Machine-learning estimates, not calculations

monoclinic O2Zr in P2_1/c, carbon–chromium defect pair (C_i–Cr_i) by surrogate HSE06 → complex binding energy for C_i⁻² + Cr_i⁺¹ -> (C_i-Cr_i)⁻¹ (positive means attraction) 1.61 eV
wurtzite ZnO in P63mc, Br on O's site next to Sn on Zn's site by ML-predicted HSE06 (remark: shallow levels aren't counted) → (+2/+3) level relative to the valence band maximum 1.98 eV
zinc-blende SiGe in F-43m, Sb on Si's site next to interstitial Cu, an ordered alloy by ML-estimated HSE06 → complex binding energy for Sb_Si⁺¹ + Cu_i⁺¹ -> (Sb_Si-Cu_i)⁺² (positive means attraction) -0.25 eV
rhombohedral perovskite AlLaO3, arsenic–tungsten defect pair (As_O–W_La) by ML-predicted HSE06 (remark: shallow levels aren't counted) → (+2/+3) level relative to the valence band maximum 1.95 eV
alpha-Al2O3, bromine–carbon defect pair (Br_O–C_O) by surrogate HSE06 (remark: shallow levels aren't counted) → (+5/+7) level relative to the valence band maximum 0.53 eV
beta-Ga2O3 in C2/m, sodium–zirconium defect pair (Na_Ga–Zr_Ga) by ML-predicted HSE06 → complex binding energy for Na_Ga⁰ + Zr_Ga⁺¹ -> (Na_Ga-Zr_Ga)⁺¹ (positive means attraction) 0.29 eV
Si, gold–cobalt defect pair (Au_Si–Co_Si) by estimated HSE06 → complex binding energy for EF at the CBM (positive means attraction) 1.01 eV
ZnS in F-43m, Si migration by the interstitial mechanism, zinc-blende, charge +2 by ML-HSE06 → migration barrier 0.94 eV